These calculated values have been blurred a little, so none is exact

1. HfO2 [Pca21], F on O's site next to Si on Hf's site: approximate HSE06 Eb ((F_O-Si_Hf)^+ from F_O^+ + Si_Hf^0, positive if bound) 0.75 eV
2. monoclinic ZrO2 [P21/c], Ta on Zr's site next to interstitial H: approximate HSE06 Eb ((Ta_Zr-H_i)^2+ from Ta_Zr^+ + H_i^+, positive if bound) -0.23 eV
3. wurtzite AlN [P63mc, #186], complex formed by a N vacancy defect and a Zr atom occupying an Al lattice site: approximate HSE06 Eb ((Zr_Al-Vac_N)^+ from Zr_Al^+ + Vac_N^0, positive if bound) 1.23 eV